compound	symmetry	system	functional	remark	result
YK3Sb2O6(0001) slab	P-3m1, trigonal	from the bulk band edges	ML-HSE	-	ionisation energy 4.09 eV
LaGa0.25Y0.75O3/KNbO3 on Ba0.5Pb0.5TiO3(001)	-	-	an ML model of a dielectric-dependent hybrid + spin-orbit coupling	this method failed a lab check	valence band offset of the first layer with respect to the second layer -0.06 eV
ThY6Se8	Fm-3m, cubic	-	ML-r²SCAN	-	shear modulus 40.0 GPa
non-crystalline Co63Fe16P14Hf7	-	-	ML-r²SCAN	a learned potential made the glass; the modulus is about 15% above a fully relaxed glass's	Young's modulus 158 GPa
AlCuSeS	I212121, orthorhombic	neutral missing Cu atom, under copper-rich conditions	ML-r²SCAN	-	defect formation energy 0.37 eV
W3RhScO12	R-3, rhombohedral	Rh–Sc exchange defect, charge: 0	ML-r²SCAN	-	formation energy of a pair of neighbouring anti-site defects 0.83 eV
SnFeSbO6	P-31c, trigonal	H in an interstitial position	an ML model of the study of a defect (r2SCAN, against HSE06's band edges, with one trapped carrier's self-interaction removed)	further charges may be stable	ΔEf of the defect at midgap under optimal growth conditions for its formation -0.09 eV
TbKCs2Cl6	Fm-3m, cubic	-	ML-r2SCAN+rVV10	-	shear modulus 9.4 GPa
Ga7Ti(11-23) slab	R-3m, rhombohedral	-	ML-r2SCAN+rVV10	-	surface energy per unit area 0.86 J m⁻²
orthorhombic TcP3(100) grown on cubic ScPdSb(110)	-	-	ML-r2SCAN+rVV10	this method failed a lab check	work of separation W_sep 1.96 J m⁻²
RhGdTe	F-43m, cubic	-	ML-r²SCAN	-	ion-clamped dielectric constant (r²SCAN) 15.7
Bi2CsBr7	P-1, triclinic	-	ML-r2SCAN+rVV10	-	CBM effective mass 1.40 m0
FeSn2SbO6	P21/m, monoclinic	-	ML-r²SCAN	-	predicted energy gap 0.73 eV
TiOSe	P213, cubic	-	ML-DD-r2SCANH with spin-orbit coupling	-	predicted energy gap 1.63 eV
Sr3Bi2O8	R-3m	-	ML-r²SCAN	-	shear modulus 21.5 GPa
Cd2Cs2GeS7	P3m1, trigonal	-	ML-r2SCAN+rVV10	without LO-TO splitting	top zone-centre optical mode 495 cm-1